# Properties predicted by machine learning

Fm-3m PrH2(111) on R-3m YOF(0001) was studied in ML-r2SCAN+rVV10 with HSE06 band edges (remark: this method failed a lab check; 4f levels left out), where its Schottky barrier Φ_n equals 1.35 eV. MoSi2(110) (I4/mmm) on a CdCN2(01-12) (R-3m) substrate was studied in ML-r2SCAN+rVV10 with HSE06 band edges (remark: this method failed a lab check), where its Schottky barrier Φ_n equals 1.64 eV. Within ML-r2SCAN+rVV10 with HSE06 band edges, HfSi2(010) (Cmcm) on a HfO2(111) (Fm-3m) substrate (remark: this method failed a lab check) is found to have a Schottky barrier Φ_n of 1.26 eV. Within ML-r2SCAN+rVV10 with HSE06 band edges, P42/mnm RuO2(110) on Cmc21 Si2N2O(110) (remark: this method failed a lab check) is found to have a Schottky barrier Φ_n of 5.10 eV. Within ML-r2SCAN+rVV10 with HSE06 band edges, Ti5Se4(100) (I4/m) on a La4O4Se3(110) (Amm2) substrate (remark: this method failed a lab check) is found to have a Schottky barrier Φ_n of 0.45 eV. TiN(100) (Fm-3m) on a SmSI(0001) (R-3m) substrate was studied in ML-r2SCAN+rVV10 with HSE06 band edges (remark: this method failed a lab check; 4f levels left out), where its Schottky barrier Φ_n equals 0.15 eV. LuRh2(100) (Fd-3m) on a PbS(110) (Fm-3m) substrate was studied in ML-r2SCAN+rVV10 with HSE06 band edges (remark: this method failed a lab check), where its Schottky barrier Φ_n equals -0.02 eV. Within ML-r2SCAN+rVV10 with HSE06 band edges, P4/mmm TiAlN2(001) [rock salt (100)] on P-3m1 Pd3P2S8(0001) (remark: this method failed a lab check) is found to have a Schottky barrier Φ_n of 0.82 eV. YB6(110) (Pm-3m) on a FeSe2(101) (Pnnm) substrate was studied in ML-r2SCAN+rVV10 with HSE06 band edges (remark: this method failed a lab check), where its Schottky barrier Φ_n equals 1.02 eV. Within ML-r2SCAN+rVV10 with HSE06 band edges, P63/mcm Sc5Si3(10-10) on Pm-3m BaZrO3(100) (remark: this method failed a lab check) is found to have a Schottky barrier Φ_n of 0.42 eV. PtSn(10-10) (P6_3/mmc) on a Bi2Te2Se(0001) (R-3m) substrate was studied in ML-r2SCAN+rVV10 with HSE06 band edges (remark: this method failed a lab check), where its Schottky barrier Φ_n equals -0.76 eV. P-6m2 MoP(10-11) on P41212 GeO2(101) was studied in ML-r2SCAN+rVV10 with HSE06 band edges (remark: this method failed a lab check), where its Schottky barrier Φ_n equals 1.28 eV. R32 Ni3S2(01-12) on Pnma YScO3(110) was studied in ML-r2SCAN+rVV10 with HSE06 band edges (remark: this method failed a lab check), where its Schottky barrier Φ_n equals 3.39 eV. BaPd(010) (Cmcm) on a MgGeP2(110) (I-42d) substrate was studied in ML-r2SCAN+rVV10 with HSE06 band edges (remark: this method failed a lab check), where its Schottky barrier Φ_n equals 0.84 eV. Nb3Te(100) (Pm-3n) on a BeSe(110) (F-43m) substrate was studied in ML-r2SCAN+rVV10 with HSE06 band edges (remark: this method failed a lab check), where its Schottky barrier Φ_n equals 1.38 eV. Within ML-r2SCAN+rVV10 with HSE06 band edges, P63/mmc NbSe2(0001) on Fm-3m SrPo(100) (remark: this method failed a lab check) is found to have a Schottky barrier Φ_n of 1.95 eV. Within ML-r2SCAN+rVV10 with HSE06 band edges, Ni(111) (Fm-3m) on a Na3OCl(100) (Pm-3m) substrate (remark: this method failed a lab check) is found to have a Schottky barrier Φ_n of 0.66 eV. PdGe(011) (Pnma) on a RbF(100) (Fm-3m) substrate was studied in ML-r2SCAN+rVV10 with HSE06 band edges (remark: this method failed a lab check), where its Schottky barrier Φ_n equals 3.32 eV. Within ML-r2SCAN+rVV10 with HSE06 band edges, Fm-3m Al(111) on Fm-3m PbS(100) (remark: this method failed a lab check) is found to have a Schottky barrier Φ_n of -0.22 eV. P21/m MoTe2(001) on I-42d AgInTe2(110) was studied in ML-r2SCAN+rVV10 with HSE06 band edges (remark: this method failed a lab check), where its Schottky barrier Φ_n equals 0.29 eV. Within ML-r2SCAN+rVV10 with HSE06 band edges, ScPt3(111) (Pm-3m) on a Ba3P4(100) (Fdd2) substrate (remark: this method failed a lab check) is found to have a Schottky barrier Φ_n of 0.43 eV. Within ML-r2SCAN+rVV10 with HSE06 band edges, P63/mmc C(0001) on I4/mmm Tb2O2Te(101) (remark: this method failed a lab check; 4f levels left out) is found to have a Schottky barrier Φ_n of 1.94 eV. Cu(100) (Fm-3m) on a SrZn2P2(0001) (P-3m1) substrate was studied in ML-r2SCAN+rVV10 with HSE06 band edges (remark: this method failed a lab check), where its Schottky barrier Φ_n equals 0.65 eV. Within ML-r2SCAN+rVV10 with HSE06 band edges, Tc(10-10) (P6_3/mmc) on a RbDyS2(10-14) (R-3m) substrate (remark: this method failed a lab check; 4f levels left out) is found to have a Schottky barrier Φ_n of 0.67 eV. Within ML-r2SCAN+rVV10 with HSE06 band edges, P63/mmc Ti(0001) on P-4m2 InGaAs2(112) [zincblende (110)] (remark: this method failed a lab check) is found to have a Schottky barrier Φ_n of -0.10 eV. Within ML-r2SCAN+rVV10 with HSE06 band edges, CuS(0001) (P6_3/mmc) on a Rb2S3(110) (Cmc2_1) substrate (remark: this method failed a lab check) is found to have a Schottky barrier Φ_n of 1.05 eV. Co2B(101) (I4/mcm) on a CdF2(111) (Fm-3m) substrate was studied in ML-r2SCAN+rVV10 with HSE06 band edges (remark: this method failed a lab check), where its Schottky barrier Φ_n equals 0.47 eV. YB6(110) (Pm-3m) on a SrN6(001) (Fddd) substrate was studied in ML-r2SCAN+rVV10 with HSE06 band edges (remark: this method failed a lab check), where its Schottky barrier Φ_n equals 1.70 eV. Co2AlSi2(0001) (P-3m1) on a ZnWO4(010) (P2/c) substrate was studied in ML-r2SCAN+rVV10 with HSE06 band edges (remark: this method failed a lab check), where its Schottky barrier Φ_n equals 0.24 eV. Within ML-r2SCAN+rVV10 with HSE06 band edges, Fm-3m Au(110) on R-3 MgPdF6(21-3-2) (remark: this method failed a lab check) is found to have a Schottky barrier Φ_n of 0.74 eV. Within ML-r2SCAN+rVV10 with HSE06 band edges, Zn(0001) (P6_3/mmc) on a Cu2SnS3(010) (Cc) substrate (remark: this method failed a lab check) is found to have a Schottky barrier Φ_n of -0.03 eV. Within ML-r2SCAN+rVV10 with HSE06 band edges, Fm-3m TbTe(100) on R-3m BaTiF6(11-20) (remark: this method failed a lab check; 4f levels left out) is found to have a Schottky barrier Φ_n of 0.49 eV.